compound & theory & remark & mean coordination \\
\hline
non-crystalline S₀.₅₇Sb₀.₂₅P₀.₁₁Ta₀.₀₇ & ML-r2SCAN+rVV10 & a learned potential made the glass & 2.7 \\
non-crystalline Se₀.₅Ge₀.₄₃Te₀.₀₇ & ML-r2SCAN+rVV10 & a learned potential made the glass & 2.8 \\
non-crystalline Se₀.₈₈Li₀.₁₂ & ML-r2SCAN+rVV10 & a learned potential made the glass & 2.4 \\
amorphous Sb25Ge23Zr14Te38 & ML-r2SCAN+rVV10 & a learned potential made the glass & 3.8 \\
a-Ta₀.₈₅La₀.₁₅ & ML-r2SCAN meta-GGA & a learned potential made the glass & 12.3 \\
a-Fe₀.₅₉B₀.₃₅Nb₀.₀₆ & ML-r2SCAN meta-GGA & a learned potential made the glass & 11.7 \\
non-crystalline Se₀.₆₁Al₀.₃₃As₀.₀₆ & ML-r2SCAN+rVV10 & a learned potential made the glass & 3.3 \\
amorphous Zr55Si21Ti24 & ML-r2SCAN meta-GGA & a learned potential made the glass & 12.1 \\
non-crystalline Se₀.₆₉In₀.₁₉Zr₀.₁₂ & ML-r2SCAN+rVV10 & a learned potential made the glass & 3.7 \\
non-crystalline Se₀.₆₇Sb₀.₁₇Ga₀.₁₆ & ML-r2SCAN+rVV10 & a learned potential made the glass & 2.7 \\
a-Zr₀.₅₂W₀.₃₂Ti₀.₁₆ & ML-r2SCAN meta-GGA & a learned potential made the glass & 12.5 \\
non-crystalline Te₀.₆₂Ge₀.₂₂In₀.₁₁Ga₀.₀₅ & ML-r2SCAN+rVV10 & a learned potential made the glass & 3.0 \\